crystal	symmetry	theory	hydrostatic bulk modulus [GPa]
In$_2$Sn	P$\bar{6}$m2	ML-r2SCAN	42